Values estimated by a neural network for known or invented materials (not first-principles results).

Task: estimate the ML-r2SCAN+rVV10 result for amorphous Ge19Se50Ta31 (remark: a learned potential made the glass).
Answer: formation energy -0.6 eV/atom

Task: estimate the ML-r2SCAN+rVV10 result for a-B22Si19.5O31N27.5 (remark: a learned potential made the glass).
Answer: formation energy -1.8 eV/atom

Task: estimate the ML-r2SCAN+rVV10 result for amorphous lanthanum indium tantalum tin oxide (La0.47In0.27Ta0.16Sn0.1O1.71) (remark: a learned potential made the glass).
Answer: formation energy -3.0 eV/atom

Q: What does ML-DFT-r2SCAN give for amorphous Fe76Mo16H8 (remark: a learned potential made the glass)?
A: The formation energy is 0.2 eV/atom.

Task: estimate the ML-r2SCAN+rVV10 result for a-Te-Se-Ge-Si (29 at.% Se, 12 at.% Ge and 7 at.% Si, balance Te) (remark: a learned potential made the glass).
Answer: formation energy 0.0 eV/atom

Task: estimate the ML-r2SCAN+rVV10 result for a-Ti29.8Bi7.9O43.6N18.7 (remark: a learned potential made the glass).
Answer: formation energy -2.4 eV/atom

Q: What does ML-r2SCAN+rVV10 give for amorphous indium magnesium tungsten tin oxide (In0.46Mg0.21W0.19Sn0.14O1.75) (remark: a learned potential made the glass)?
A: The formation energy is -2.1 eV/atom.

Task: estimate the ML-DFT-r2SCAN result for amorphous P61Ni19Ta8Zr12 (remark: a learned potential made the glass).
Answer: formation energy -0.5 eV/atom

Task: estimate the ML-r2SCAN+rVV10 result for a-Si24.4Al9.2Zr6.4O29.4N30.6 (remark: a learned potential made the glass).
Answer: formation energy -2.1 eV/atom

Q: What does ML-r2SCAN+rVV10 give for a-Nb28Mg3.8O57.3N10.9 (remark: a learned potential made the glass)?
A: The formation energy is -2.6 eV/atom.

Task: estimate the ML-r2SCAN+rVV10 result for a-Ge-S-Sb (37 at.% S and 21 at.% Sb, balance Ge) (remark: a learned potential made the glass).
Answer: formation energy -0.1 eV/atom

Q: What does ML-r2SCAN+rVV10 give for amorphous hafnium zirconium phosphorus calcium oxide (Hf0.65Zr0.15P0.15Ca0.05O2.025) (remark: a learned potential made the glass)?
A: The formation energy is -3.5 eV/atom.

Task: estimate the ML-r2SCAN+rVV10 result for amorphous B79N21 at 1.951 g/cm³ (remark: a learned potential made the glass).
Answer: formation energy -0.2 eV/atom

Q: What does ML-r2SCAN+rVV10 give for amorphous aluminum zinc hafnium oxide (Al0.63Zn0.24Hf0.13O1.445) (remark: a learned potential made the glass)?
A: The formation energy is -3.0 eV/atom.

Task: estimate the ML-DFT-r2SCAN result for Ti-Ta amorphous alloy (9 at.% Ta, balance Ti) (remark: a learned potential made the glass).
Answer: formation energy 0.1 eV/atom

Task: estimate the ML-r2SCAN+rVV10 result for amorphous In63Sn20Si17 oxide (remark: a learned potential made the glass).
Answer: formation energy -2.0 eV/atom

Q: What does ML-r2SCAN+rVV10 give for amorphous Ge17Se54S29 (remark: a learned potential made the glass)?
A: The formation energy is -0.1 eV/atom.

Task: estimate the ML-r2SCAN+rVV10 result for a-Si24.1Ca21.4O24.5N30 (remark: a learned potential made the glass).
Answer: formation energy -2.1 eV/atom

Task: estimate the ML-r2SCAN+rVV10 result for a-As-Hf (4 at.% Hf, balance As, mass density 2.326 g cm⁻³) (remark: a learned potential made the glass).
Answer: formation energy 0.2 eV/atom

Q: What does ML-r2SCAN+rVV10 give for a-Hf32.4Sr4.5Si3.6O25.6N33.9 (remark: a learned potential made the glass)?
A: The formation energy is -2.5 eV/atom.

Q: What does ML-r2SCAN+rVV10 give for a-Te-As-Si (25 at.% As and 22 at.% Si, balance Te) (remark: a learned potential made the glass)?
A: The formation energy is 0.1 eV/atom.

Task: estimate the ML-r2SCAN+rVV10 result for amorphous hafnium titanium niobium oxide (Hf0.68Ti0.29Nb0.03O2.015) (remark: a learned potential made the glass).
Answer: formation energy -3.6 eV/atom

Q: What does ML-r2SCAN+rVV10 give for amorphous zirconium yttrium niobium oxide (Zr0.62Y0.28Nb0.1O1.91) (remark: a learned potential made the glass)?
A: The formation energy is -3.6 eV/atom.

Q: What does ML-r2SCAN+rVV10 give for amorphous aluminum hafnium silicon oxide (Al0.56Hf0.28Si0.16O1.72) (remark: a learned potential made the glass)?
A: The formation energy is -3.3 eV/atom.

Task: estimate the ML-r2SCAN+rVV10 result for a-Te-Se-B (22 at.% Se and 6 at.% B, balance Te) (remark: a learned potential made the glass).
Answer: formation energy 0.1 eV/atom

Q: What does ML-r2SCAN+rVV10 give for amorphous Ni16Sb9In68Te7 (remark: a learned potential made the glass)?
A: The formation energy is 0.0 eV/atom.

Task: estimate the ML-DFT-r2SCAN result for amorphous Ni71Ta18Co11 (remark: a learned potential made the glass).
Answer: formation energy -0.1 eV/atom

Task: estimate the ML-r2SCAN+rVV10 result for amorphous aluminum calcium silicon germanium oxide (Al0.39Ca0.25Si0.18Ge0.18O1.555) (remark: a learned potential made the glass).
Answer: formation energy -2.9 eV/atom

Q: What does ML-r2SCAN+rVV10 give for amorphous aluminum hafnium gallium oxide (Al0.43Hf0.37Ga0.2O1.685) (remark: a learned potential made the glass)?
A: The formation energy is -3.2 eV/atom.

Q: What does ML-r2SCAN+rVV10 give for a-Si23.9B11.7Mg4.9O38.1N21.4 (remark: a learned potential made the glass)?
A: The formation energy is -2.1 eV/atom.

Q: What does ML-r2SCAN+rVV10 give for amorphous aluminum yttrium hafnium oxide (Al0.65Y0.19Hf0.16O1.58) (remark: a learned potential made the glass)?
A: The formation energy is -3.4 eV/atom.

Q: What does ML-r2SCAN+rVV10 give for amorphous Te32Al27Zn24Sn17 oxide (remark: a learned potential made the glass)?
A: The formation energy is -1.9 eV/atom.